Surrogate-model predictions

formula, method, ideal work of separation (unrelaxed) [J m-2]
monolayer GaTe on NbSe2, ML-r²SCAN+rVV10, 0.26
monolayer ZrSe2/Mg(0001) interface, ML-r²SCAN+rVV10, 0.76
monolayer MoTe2 on HfSiS, ML-r²SCAN+rVV10, 0.32
monolayer GaTe/Os(10-10) interface, ML-r²SCAN+rVV10, 1.57
monolayer BiOBr/Nb2CS2 interface, ML-r²SCAN+rVV10, 0.25
monolayer GaSe on Ti3C2Cl2, ML-r²SCAN+rVV10, 0.23
monolayer PtTe2/NiSi2(111) interface, ML-r²SCAN+rVV10, 0.76
monolayer MoTe2 on Au(111), ML-r²SCAN+rVV10, 0.77
monolayer MoTe2/Pb(100) interface, ML-r²SCAN+rVV10, 0.38
monolayer MoS2/TiS2 interface, ML-r²SCAN+rVV10, 0.28
monolayer GeS/Ta2Se interface, ML-r²SCAN+rVV10, 0.33
monolayer WSSe (S side down)/Ru(10-11) interface, ML-r²SCAN+rVV10, 1.58
monolayer MoSSe (Se side down)/Pb(110) interface, ML-r²SCAN+rVV10, 0.42
monolayer BiOI/Sn(100) interface, ML-r²SCAN+rVV10, 0.30
monolayer SnS/W(111) interface, ML-r²SCAN+rVV10, 4.13
monolayer PbI2/ZrTe2 interface, ML-r²SCAN+rVV10, 0.20
monolayer ZrS2/CoSi2(111) interface, ML-r²SCAN+rVV10, 0.63
monolayer MoSi2N4/Ag(111) interface, ML-r²SCAN+rVV10, 0.45
monolayer MoSe2 on Bi(01-12), ML-r²SCAN+rVV10, 0.36
monolayer HfS2/Ti3C2Cl2 interface, ML-r²SCAN+rVV10, 0.24
monolayer MoTe2/ZrSiTe interface, ML-r²SCAN+rVV10, 0.29
monolayer SnO/In(001) interface, ML-r²SCAN+rVV10, 0.34
monolayer GeSe/Pd(100) interface, ML-r²SCAN+rVV10, 2.93
monolayer Sb2Te3 on NbC(100), ML-r²SCAN+rVV10, 0.68
monolayer MoTe2 on Hf(0001), ML-r²SCAN+rVV10, 1.57
monolayer α-In2Se3 (octahedral In down)/RuO2(110) interface, ML-r²SCAN+rVV10, 0.48
monolayer PtS2 on Rh(110), ML-r²SCAN+rVV10, 2.28
monolayer phosphorene/Rh(111) interface, ML-r²SCAN+rVV10, 3.84
monolayer antimonene/Mg(0001) interface, ML-r²SCAN+rVV10, 0.48
monolayer PtTe2 on Zn(0001), ML-r²SCAN+rVV10, 0.58
monolayer PtSe2 on Os(0001), ML-r²SCAN+rVV10, 1.75
monolayer PdSe2/Mg(0001) interface, ML-r²SCAN+rVV10, 3.45